At the ML-r²SCAN+rVV10 level, glassy B–Sn–P–O (17.7 at.% B, 12.4 at.% Sn, 5.3 at.% P and 64.6 at.% O) (remark: a learned potential made the glass) shows a formation energy of -2.16 eV/atom.
According to ML-r²SCAN, crystalline Ag3Ni on amorphous HfSiO4 with 2 O/nm² between them (remark: a learned potential made the glass) has a unrelaxed work of separation of 1.20 J/m².
According to ML-r²SCAN, glassy Al–Sr–Si–O (24.5 at.% Al, 8.5 at.% Sr, 7.2 at.% Si and 59.8 at.% O) (remark: a learned potential made the glass) has a static dielectric constant of 8.3.
According to ML-r²SCAN+rVV10, Zn6Sb2Se3 [I-4m2] has a bulk modulus of 59 GPa.
According to ML-r²SCAN+rVV10, the ζ-Fe2N-structured Mo2C(111)/Y(0001) interface (remark: this method failed a lab check) has a work of separation of 3.46 J/m².
According to ML-GGA-PBEsol, MnFeRh6 intermetallic [P4/mmm] has a phonon-limited resistivity at 300 K of 17.4 μΩ cm.
At the ML-HSE06 + spin-orbit coupling level, the InAs1−xPx (x = 0.1875)/AlAs1−xSbx (x = 0.75) interface, coherently strained to (001)-oriented In0.375Al0.625As (remark: this method failed a lab check) shows an electron barrier from the first layer into the second of 0.89 eV.
According to ML-RPBE, the (101) surface of TlRhW3S12 [C2/c] has an adsorption energy of H by RPBE of 0.09 eV.
At the ML-r²SCAN+rVV10 with HSE06 band edges level, Sb2Te(0001) (P-3m1) on a CuPN2(110) (I-42d) substrate, lattice match 2 (remark: this method failed a lab check) shows an electron barrier of 2.08 eV.
At the ML-HSE06 + spin-orbit coupling level, the InP/AlSb interface, coherently strained to (110)-oriented GaAs (remark: this method failed a lab check) shows a hole barrier from the first layer into the second of -0.98 eV.
According to ML-r²SCAN+rVV10, a dilute solid solution of molybdenum in As [R-3m] has a heat of solution from its element of 1.40 eV.
According to ML-r²SCAN, Ca2Pd3Nb4 intermetallic [P21/c] has a plasma frequency of 2.21 eV.
At the ML-HSE level, Cr3Te3Se2S4 [P21] shows a predicted band gap of 0.82 eV.
According to ML-DD-RSH-CAM, a native aluminum interstitial in aluminum sulfide Al2S3 [Cc] (remark: further charges may be stable) has a transition level above valence band (+1/0) of 3.36 eV.
According to ML-GGA-PBEsol, the dysprosium antimonide DySb [Fm-3m] has a phonon-limited resistivity at 300 K of 20.2 μΩ cm.
At the ML-r²SCAN+rVV10 with HSE06 band edges level, Cu(111) (Fm-3m) on a MgAl2Se4(0001) (R-3m) substrate (remark: this method failed a lab check) shows an electron barrier of 0.35 eV.
At the ML-r²SCAN level, the vanadium ruthenium telluride V6RuTe2 [P-62m] shows a phonon-limited resistivity at 300 K of 178 μΩ cm.
At the ML-r²SCAN level, Sc4Se3SI2Cl2 [P212121] shows a predicted band gap of 1.90 eV.
At the ML-r²SCAN+U level, AcFeSbS6 [C2] shows a predicted band gap of 0.57 eV.
At the ML-r²SCAN level, the germanium–silicon anti-site defect pair in ordered TaGe0.5Si1.5 [Pmmn] (charge: 0) shows an energy to exchange two nearby atoms of -0.01 eV.
According to ML-r²SCAN, the (110) facet of Li4Fe2TeO8 [Cm] has an ionization energy of 5.25 eV.
According to ML-r²SCAN+rVV10, a stack of two PdO2 monolayers (remark: this method failed a lab check) has a work of separation of 0.384 J/m².
At the ML-r²SCAN level, UO2(SO4) [P21/c] (remark: without LO-TO splitting) shows a highest zone-center phonon frequency of 1245 cm-1.
At the ML-r²SCAN level, ZrCo3Ge2 [C2/m] shows a shear modulus of 80 GPa.
At the ML-r²SCAN+rVV10 with HSE06 band edges level, rhodium replacing antimony in potassium calcium antimonide KCaSb [P4/nmm] (in the growth that favours it most) (remark: further charges may be stable) shows a formation energy with Fermi level in mid gap of 2.26 eV.
According to ML-HSE06 + spin-orbit coupling, the CdxZn1−xO (x = 0.125)/AlN interface, coherently strained to (10−10)-oriented In0.3125Al0.6875N (remark: this method failed a lab check) has a hole barrier from the first layer into the second of 0.71 eV.
At the ML-r²SCAN+U level, Ba5CaCr2WF19 [P1] shows a mean electron effective mass of 16.5 m_e.
At the ML-r²SCAN level, the (10-11) facet of Ru4Mn intermetallic [R-3m] shows a work function of 4.47 eV.
At the ML-r²SCAN level, the (11-3) facet of CaLaCoTaO6 [Pc] shows a surface energy of 1.22 J/m2.
At the ML-r²SCAN+rVV10 level, the monolayer h-BN/NiAl(110) interface shows a unrelaxed work of separation of 0.30 J/m².
According to ML-r²SCAN, the (010) facet of palladium gallium selenide Pd8Ga2Se [P21/c] has a work function of 4.81 eV.
At the ML-r²SCAN+rVV10 level, ThBr2Cl6 [C2/c] shows a hole mass of 5.0 m_e.